Estimates for ideal, clean interfaces

P-6m2 WC(10-10) on I4/mcm RbN3(112) | estimated r2SCAN+rVV10 (remark: this method failed a lab check: work of separation) | separation work: 0.67 J m⁻²